Crystal, Symmetry, Theory, Electronic part of the relative permittivity (εel)
Fe₆SrBaO₁₀, "Cmcm, No. 63", ML-r²SCAN+U and HSE06, 5.03
CrLiGeO₄, "C2/m, No. 12", ML-DFT-r2SCAN, 3.96
ZrSr₂O₄, "I4/mmm, No. 139", ML-r²SCANh, 3.71
Ga₆Ca₄O₁₉, "I23, No. 197", ML-r²SCAN and HSE06, 3.06
Cu₂Nb₃SbO₁₂, "R3m, No. 160", ML-r²SCAN and HSE06, 4.76
Eu₇Cl₂H₁₂, "P6̄, No. 174", ML-r²SCAN and HSE06, 4.59
YAl3N4, P63mc, ML-DFT-r2SCAN, 4.94
NaSb₃Br₄F₁₀, "P3, No. 143", ML-DFT-HSE06, 2.62